A fitted model's guesses (not calculations).

ML-r²SCAN run on Sc3ZrRh4 (I4/mmm) finished: localised surface plasmon Q factor (−ε1/ε2) for 633 nm light = 0.31
ML-r²SCAN run on Sr2Rh5Sn4 (Fmmm) finished: localised surface plasmon Q factor (−ε1/ε2) for 633 nm light = 0.22
ML-r²SCAN run on BaAg3Al3 (P-31m) finished: localised surface plasmon Q factor (−ε1/ε2) for 633 nm light = 0.24
ML-r2SCAN+rVV10 run on BaRhF (P21/m) finished: localised surface plasmon Q factor (−ε1/ε2) for 633 nm light = 0.02